Estimates for ideal, clean interfaces

## K₂PdCl₄(100)/NdOCl(001)
ML-predicted r2SCAN+rVV10 results
work of separation: 0.15 J/m²